Please note that all values here are machine-learned estimates of the indicated method's results, not actual calculations or measurements. Some random noise has been added.

In the ML-predicted HSE06 description of the nearest-neighbour pair of substitutional Ca on the Ce site and Cr on the Ce sublattice in CeO2 (remark: all defects neutral), the pairwise binding energy is about 1.07 eV.
Going by ML-predicted HSE06, the defect-defect binding energy for the first-neighbour pair formed by the Sc-on-W substitution and Cl occupying one Se site in monolayer WSe2 (remark: all defects neutral) should be 2.0 eV.
Q: What is the ML-predicted HSE06 neutral complex binding energy for Pd substituting for Ga immediately neighbouring substitutional B on the Ga site in β-Ga2O3? A: 0.3 eV.
We consider the nearest-neighbour configuration of O on the S sublattice and one Cu atom adsorbed on the sheet in monolayer WS2 (remark: all defects neutral), for which the ML-predicted HSE06 defect-pair binding energy is about 0.6 eV.
If ML-predicted HSE06 is used for a single Cr interstitial directly beside the F interstitial in zinc-blende GaP, the resulting pair binding energy (energy of the isolated neutral defects minus that of the neutral pair) is 1.81 eV.
We report the ML-predicted HSE06 complex binding energy (sum of the two neutral formation energies minus that of the neutral pair) for an interstitial Sc atom next to Sc at an interstitial site in orthorhombic Si2N2O as 0.82 eV.
Using ML-predicted HSE06, we find that the pair binding strength (energy by which the neutral pair lies below its separate neutral constituents) for a single Zr interstitial with interstitial Ni as its nearest neighbour in MgO (Fm-3m) is 2.6 eV.
Property: complex binding energy (sum of the two neutral formation energies minus that of the neutral pair); system: the nearest-neighbour pair of interstitial Co and an interstitial N atom in Ga2O3 (C2/m); ML-predicted HSE06 value: 3.80 eV.
Estimated defect-pair binding energy (all species neutral, positive for attraction) for the nearest-neighbour configuration of substitutional Bi on the O site and interstitial Ti in bixbyite In2O3 (ML-predicted HSE06): 1.10 eV.
ML-predicted HSE06 | an interstitial Pd atom with the B interstitial as its nearest neighbour in wurtzite BeO | pair binding strength (energy by which the neutral pair lies below its separate neutral constituents) | 1.41 eV
For Pt at an interstitial site adjacent to substitutional As on the Te site in ZnTe (F-43m), the binding energy (energy released when two neutral defects form a neutral pair) expected from ML-predicted HSE06 is 1.62 eV.
For a system consisting of a defect pair in SnO (P4/nmm) with Mg on the Sn sublattice next to interstitial Cr, the ML-predicted HSE06 pair stabilization energy (energy saved by combining two neutral defects into a neutral complex) is -0.98 eV.
If you need the pair stabilization energy (energy saved by combining two neutral defects into a neutral complex) for the nearest-neighbour pair of a single P atom replacing O and the Be vacancy in BeO, ML-predicted HSE06 gives 7.4 eV.
Applied to a pair of adjacent defects in CaF2 comprising an interstitial Li atom and Bi at a site normally held by F, ML-predicted HSE06 gives the binding energy (separated minus paired, all defects neutral) as 4.0 eV.
Result for Pd occupying one Mo site next to Y substituting for Mo in monolayer MoS2, ML-predicted HSE06 level, neutral-state binding energy: 1.36 eV.
We consider substitutional Ag on the Be site next to Cr at an interstitial site in BeO (P63mc), for which the ML-predicted HSE06 pairing energy (isolated neutral defects minus neutral pair, positive if bound) is 6.9 eV.
Our ML-predicted HSE06 estimate of the pair stabilization energy (energy saved by combining two neutral defects into a neutral complex) for an extra Cr atom between lattice sites immediately neighbouring the As vacancy in zinc-blende BAs is about 3.93 eV.
Within ML-predicted HSE06, the binding energy (drop in energy from two distant neutral defects to one neutral pair) for the nearest-neighbour configuration of a single Br atom replacing O and a single Au interstitial in In2O3 (Ia-3) comes to about 0.2 eV.
